Machine-learning estimates for possibly hypothetical materials (not first-principles results):

| Crystal | Theory | Remark | Static dielectric constant ε_0 |
|---|---|---|---|
| amorphous Ag88Si12 oxide | ML-r²SCAN | a learned potential made the glass | 15.9 |
| amorphous Zr81Al19 oxide | ML-r²SCAN | a learned potential made the glass | 21.3 |
| a-AsSbBSe (atomic ratio As:Sb:B:Se = 18:31:11:40) | ML-r²SCAN | a learned potential made the glass | 20.8 |
| a-Ga–In–O (20.4 at.% Ga, 19.6 at.% In and 60 at.% O) | ML-r²SCAN | a learned potential made the glass | 13.9 |
| a-In–Ga–Si–O (29.1 at.% In, 6.7 at.% Ga, 3.5 at.% Si and 60.7 at.% O) | ML-r²SCAN | a learned potential made the glass | 14.4 |
| a-ZrSiC (atomic ratio Zr:Si:C = 23:39:38, density 2.590 g/cm³) | ML-r²SCAN | a learned potential made the glass | 17.4 |
| a-BC:H (16 at.% B, 57 at.% C and 27 at.% H, density 1.558 g/cm³) | ML-r²SCAN | a learned potential made the glass | 6.78 |
| a-Si–Al–Mg–O (18.7 at.% Si, 10.3 at.% Al, 9.1 at.% Mg and 61.9 at.% O) | ML-r²SCAN | a learned potential made the glass | 6.31 |
| a-Ta–Zn–Ge–O (21.85 at.% Ta, 10.26 at.% Zn, 0.99 at.% Ge and 66.89 at.% O) | ML-r²SCAN | a learned potential made the glass | 17.4 |
| a-Al–Ba–O (25.7 at.% Al, 17.9 at.% Ba and 56.4 at.% O) | ML-r²SCAN | a learned potential made the glass | 11.4 |
| a-Ta–Ti–Al–O (14.6 at.% Ta, 12.7 at.% Ti, 4.4 at.% Al and 68.4 at.% O) | ML-r²SCAN | a learned potential made the glass | 19.9 |
| amorphous In60Sn18Al16Hf6 oxide | ML-r²SCAN | a learned potential made the glass | 15.2 |
| amorphous Hf58Ni30Y12 oxide | ML-r²SCAN | a learned potential made the glass | 18.5 |
| a-Mg–Hf–O (25.5 at.% Mg, 16.3 at.% Hf and 58.2 at.% O) | ML-r²SCAN | a learned potential made the glass | 14.6 |
| a-Si–B–Al–O–N (27.6 at.% Si, 7.7 at.% B, 1.5 at.% Al, 51.9 at.% O and 11.4 at.% N) | ML-r²SCAN | a learned potential made the glass | 4.36 |
| a-BCN:H (41 at.% B, 5 at.% C, 47 at.% N and 7 at.% H, density 2.497 g/cm³) | ML-r²SCAN | a learned potential made the glass | 6.85 |
| a-GeSiS (atomic ratio Ge:Si:S = 53:17:30) | ML-r²SCAN | a learned potential made the glass | 16.1 |
| amorphous Ca39B22Ni19Ti20 oxide | ML-r²SCAN | a learned potential made the glass | 12.6 |
| amorphous Sn86La14 oxide | ML-r²SCAN | a learned potential made the glass | 15.7 |
| a-GeTeSeS (atomic ratio Ge:Te:Se:S = 20:36:19:25) | ML-r²SCAN | a learned potential made the glass | 13.0 |
| a-Ba–Al–B–O–N (22.4 at.% Ba, 13.7 at.% Al, 9.6 at.% B, 48.4 at.% O and 6 at.% N) | ML-r²SCAN | a learned potential made the glass | 12.2 |
| a-Mg–Bi–O (24.2 at.% Mg, 20.6 at.% Bi and 55.2 at.% O) | ML-r²SCAN | a learned potential made the glass | 18.0 |
| amorphous Hf50Zr38Mg12 oxide | ML-r²SCAN | a learned potential made the glass | 20.5 |
| amorphous Ge72Si28 oxide | ML-r²SCAN | a learned potential made the glass | 5.02 |
| a-Ti–Zr–Ba–O (20.2 at.% Ti, 11.3 at.% Zr, 2.7 at.% Ba and 65.8 at.% O) | ML-r²SCAN | a learned potential made the glass | 25.5 |
| a-Bi–Zn–Ti–O (16.9 at.% Bi, 12 at.% Zn, 11.2 at.% Ti and 59.8 at.% O) | ML-r²SCAN | a learned potential made the glass | 24.6 |
| a-B–P–O (34.1 at.% B, 4.2 at.% P and 61.7 at.% O) | ML-r²SCAN | a learned potential made the glass | 3.76 |
| a-BiAsTe (atomic ratio Bi:As:Te = 18:16:66) | ML-r²SCAN | a learned potential made the glass | 34.3 |
| a-Ga–Li–O (34.8 at.% Ga, 8.7 at.% Li and 56.5 at.% O) | ML-r²SCAN | a learned potential made the glass | 10.7 |
| a-Si–Ta–O (16 at.% Si, 14.8 at.% Ta and 69.1 at.% O) | ML-r²SCAN | a learned potential made the glass | 8.7 |
| amorphous Hf61Zr29Si10 oxynitride with 52% N | ML-r²SCAN | a learned potential made the glass | 24.7 |
| a-Si–Al–La–O–N (20.4 at.% Si, 12.1 at.% Al, 10.8 at.% La, 19.8 at.% O and 36.9 at.% N) | ML-r²SCAN | a learned potential made the glass | 14.0 |